| formula | functional | remark | metal gate effective work function [eV] |
|---|---|---|---|
| interface between W3Co and ZrO2 | ML-r2SCAN | a learned potential made the glass; this method failed a lab check | 4.1 |
| crystalline RuTa on amorphous ZrO2 | ML-r2SCAN | a learned potential made the glass; this method failed a lab check | 3.9 |
| Fe3V on amorphous Al2O3 | ML-r2SCAN | a learned potential made the glass; this method failed a lab check | 4.2 |
| crystalline NbZrN2 on amorphous SiO2 | ML-r2SCAN | a learned potential made the glass; this method failed a lab check | 3.9 |
| interface between crystalline AgRu and HfO2 | ML-r2SCAN | a learned potential made the glass; this method failed a lab check | 4.3 |
| interface between PtHf and ZrO2 | ML-r2SCAN | a learned potential made the glass; this method failed a lab check | 3.8 |
| interface between crystalline IrTa and Al2O3 | ML-r2SCAN | a learned potential made the glass; this method failed a lab check | 4.4 |
| interface between crystalline Ti3CaC4 and Al2O3 | ML-r2SCAN | a learned potential made the glass; this method failed a lab check | 3.5 |
| crystalline In3Zr on amorphous HfSiO4 with 4.5 O/nm² between them | ML-r2SCAN | a learned potential made the glass; this method failed a lab check | 4.6 |
| interface between crystalline PdC and ZrO2 | ML-r2SCAN | a learned potential made the glass; this method failed a lab check | 4.3 |
| interface between Zn3Mn and Al2O3 | ML-r2SCAN | a learned potential made the glass; this method failed a lab check | 3.8 |
| interface between Sb3Ti and HfSiO4 | ML-r2SCAN | a learned potential made the glass; this method failed a lab check | 4.6 |